Estimates for ideal, clean interfaces

Calculations on Cmcm TiSi2(001) on I4/mcm Mo2B(101) with ML-r2SCAN+rVV10 yield a work of separation per unit area of 3.95 J m⁻². With ML-r2SCAN+rVV10, we obtain for Fm-3m NdSb(100) on I41md NbP(101) a work of separation per unit area of 1.75 J m⁻². Calculations on Sr3GeO (010) with a Ti5Se4 (100) overlayer with ML-r2SCAN+rVV10 (remark: this method failed a lab check: work of separation) yield a work of separation per unit area of 1.02 J m⁻². Calculations on TlBiS2 (0001) with a TiRu (100) overlayer with ML-r2SCAN+rVV10 (remark: this method failed a lab check: work of separation) yield a work of separation per unit area of 1.08 J m⁻². Calculations on P63/mmc NiSb(0001) on Fm-3m SrCl2(110) with ML-r2SCAN+rVV10 (remark: this method failed a lab check: work of separation) yield a work of separation per unit area of 1.03 J m⁻². Calculations on Pm-3m Sc3InN(100) on F-43m TiPtSn(100) with ML-r2SCAN+rVV10 (remark: this method failed a lab check: work of separation) yield a work of separation per unit area of 2.72 J m⁻². Calculations on Zr2Ni (110) with a ScB12 (111) overlayer with ML-r2SCAN+rVV10 yield a work of separation per unit area of 6.89 J m⁻². With ML-r2SCAN+rVV10, we obtain for Cmcm Pd3S(001) on R-3m Sr2NBr(0001) (remark: this method failed a lab check: work of separation) a work of separation per unit area of 0.54 J m⁻². Calculations on Mo3Te4 (01-12) with a Ni3Se2 (01-12) overlayer with ML-r2SCAN+rVV10 yield a work of separation per unit area of 1.11 J m⁻². Calculations on Os (0001) bonded to Li2SiO3 (100) with ML-r2SCAN+rVV10 (remark: this method failed a lab check: a work of adhesion's change between two substrates) yield an interface separation energy of 0.61 J m⁻². With ML-r2SCAN+rVV10, we obtain for SrSnO3 (001) with an AlF3 (01-12) overlayer a work of separation per unit area of 1.63 J m⁻². Calculations on Rh2S3 (010) with a LiAlGe (110) overlayer with ML-r2SCAN+rVV10 yield a work of separation per unit area of 1.9 J m⁻². With ML-r2SCAN+rVV10, we obtain for P-3m1 La2O2S(0001) on Immm Rb2PtS2(011) a work of separation per unit area of 0.42 J m⁻². Calculations on Sr2TiO4 (001) with a CdO (100) overlayer with ML-r2SCAN+rVV10 yield a work of separation per unit area of 0.99 J m⁻². With ML-r2SCAN+rVV10, we obtain for SmRh (110) with an YNi2 (110) overlayer a work of separation per unit area of 3.15 J m⁻². With ML-r2SCAN+rVV10, we obtain for RbTbSe2 (10-14) with an InAs (110) overlayer a work of separation per unit area of 0.42 J m⁻².